Machine-learning estimates, not calculations

ML-estimated HSE06 predicts that Li in place of one Hf atom beside a C atom occupying an O site in polar orthorhombic HfO2 (remark: shallow levels aren't counted) has a location of ε(+3/+1) above the valence band edge of 2.77 eV.
ML-HSE06 predicts that the 1NN complex of Cl occupying one O site with S occupying one O site in m-ZrO2 has a binding energy associated with Cl_O(+1) + S_O(+6) → Cl_O–S_O(+7) of -0.27 eV.
ML-HSE06 hybrid DFT gives a pair made of beryllium substituting for silicon and vanadium substituting for silicon in 4H-SiC (remark: shallow levels aren't counted) an acceptor ionization energy (0/-) of 0.65 eV.
surrogate HSE06 predicts that one Cl atom in an interstitial position immediately neighbouring one Zn atom in place of a host Si atom in silicon (remark: shallow levels aren't counted) has a 0/-1 thermodynamic level (from VBM) of 0.48 eV.